Crystal & Symmetry & System & Method & Remark & Result \\
\hline
Cu₁₀La₂Ni & I4/mmm & migration of the Cu vacancy, path: the easiest & ML-r²SCAN on a learned potential's paths & - & migration barrier 0.6 eV \\
AlCuO₈W₂ & C2/c & Cu-site vacancy, growth conditions giving the lowest defect formation energy & ML-r²SCAN with HSE06 band edges & further charges may be stable & formation energy with Fermi level in mid gap -0.4 eV \\
Cd₃O₇Ti₂ & Cmc2₁ & - & ML-DFT-r2SCAN & - & mean lattice thermal conductivity with one isotope of each element at 300 K by the Boltzmann equation in r2SCAN 2.2 W/(m K) \\
Ti₃Pd₅ on Si(111), with La segregation & - & - & ML-r²SCAN with HSE06 band edges & this method failed a lab check & electron barrier 0.4 eV \\